# ML estimates for known or invented materials

Formula; Space group; Theory; Result
triclinic K₂Li₂ZrSe₄; P1̄, no. 2; ML-r²SCAN; mh* 1.11 m_0
monoclinic Na₆Li₃Ti₃Fe₂F₂₄; P2₁/c, no. 14; ML-r²SCAN+U; mh* 40 m_0
Ca(PF6)F; Imma; ML-r²SCAN; mh* 5.1 m_0
monoclinic CrAlO₄; C2, no. 5; ML-r²SCAN+U; mh* 5.6 m_0
monoclinic K₂TiTeS₂; P2₁/c, no. 14; ML-r²SCAN+rVV10; mh* 1.17 m_0
NaLi2Lu2Sc3F18; C2/c; ML-r²SCAN; mh* 21.9 m_0
TiHfGe2O8; I-4m2; ML-r²SCAN; mh* 2.47 m_0
GaGeH3CO3; P-31c; ML-r²SCAN; mh* 5.2 m_0
orthorhombic Ga₄Re₆Bi₈O₃₉; Pmc2₁, no. 26; ML-r²SCAN+rVV10; mh* 6.3 m_0
Mg5BeTe4As4S8; Cmc21; ML-r²SCAN+rVV10; mh* 0.67 m_0
Li2Sc2PbI8Cl4; C2; ML-r²SCAN+rVV10; mh* 1.41 m_0
monoclinic GeTi₂O₆; C2/c, no. 15; ML-r²SCAN; mh* 3.05 m_0
rhombohedral Mg₇NiGe₂I₈; R3c, no. 161; ML-r²SCAN+rVV10; mh* 1.31 m_0
monoclinic K₆GaP₂Pd₃O₆F₁₉; C2/c, no. 15; ML-r²SCAN; mh* 31.7 m_0
La12OCl34; P-1; ML-r²SCAN; mh* 9.7 m_0
monoclinic Na₂Cr₂AsS₆; C2/m, no. 12; ML-r²SCAN; mh* 1.97 m_0
tetragonal Sr₈CeGd₃Ta₄O₂₄; P4/n, no. 85; ML-r²SCAN+U; mh* 30.8 m_0
tetragonal SrCaGe₂P₄; I4̄, no. 82; ML-r²SCAN; mh* 0.42 m_0
trigonal K₃Np₂Bi₂AsO₁₂; P3̄m1, no. 164; ML-r²SCAN; mh* 6.5 m_0
rhombohedral BaIrF₆; R3̄, no. 148; ML-r²SCAN; mh* 17.6 m_0
monoclinic KNa₂BiO₄; P2/c, no. 13; ML-r²SCAN+rVV10; mh* 6.9 m_0
orthorhombic SrLa₃SbSe₄; Pmna, no. 53; ML-r²SCAN+rVV10; mh* 0.55 m_0
rhombohedral Rb₆Ra₃Br₁₄; R3, no. 146; ML-r²SCAN+rVV10; mh* 15.3 m_0
aluminate sodalite Sr₄Al₆O₁₂S; -; ML-r²SCAN+U; mh* 16.0 m_0
monoclinic Ga₄N₂Se₃; C2/c, no. 15; ML-r²SCAN+rVV10; mh* 0.88 m_0
orthorhombic CsAg₂AsSe₄; I222, no. 23; ML-r²SCAN+rVV10; mh* 0.55 m_0
hexagonal Ca(OH)F; P6₃mc, no. 186; ML-r²SCAN+rVV10; mh* 4.9 m_0
Pb2MgWO6; Pa-3; ML-r²SCAN; mh* 1.67 m_0
MgZn2Ag6Ge3S12; Pm; ML-r²SCAN+rVV10; mh* 1.23 m_0
tetragonal Tl₄SbO₅; I4/m, no. 87; ML-r²SCAN; mh* 1.13 m_0
orthorhombic SrBi₂Se₄; Imma, no. 74; ML-HSE06 with spin-orbit coupling where it matters, averaged at 300 K, over all directions; average hole effective mass (HSE06) 0.51 m_0
La2AgS4; P21/c; ML-r²SCAN; mh* 2.05 m_0